Q: What does ML-r2SCAN with HSE06 band edges give for Al on Si's site in BaZn2Si2O7 [Cmcm] (in the growth that favours it most) (remark: further charges may be stable)?
A: The formation energy with Fermi level in mid gap is 1.00 eV.